These calculated values have been blurred a little, so none is exact

approximate HSE06 predicts that substitutional F on the O sublattice paired with a Ga vacancy in β-Ga2O3 has a location of ε(+1/0) above the valence band edge of 1.21 eV.
approximate HSE06 gives a complex of substitutional Zr on the Hf site and one Lu atom in place of a host Hf atom at nearest-neighbour separation in m-HfO2 a transition level above valence band (+1/0) of 0.41 eV.
approximate HSE06 predicts that an empty N lattice site paired with B substituting for Al at nearest-neighbour distance in wurtzite AlN (remark: B_Al–v_N can rearrange into a lower defect) has a ε(+1/0) referenced to the valence band edge of 4.87 eV.
approximate HSE06 gives an extra, interstitial fluorine atom in 4H-SiC a position of the +1/-1 level above the VBM of 1.14 eV.